Values estimated by a neural network for materials that may not exist

According to ML-r²SCAN, BiAsTeSeS (R3m) (at 300 K) has a lattice thermal conductivity along the c axis of 0.6 W m-1 K-1.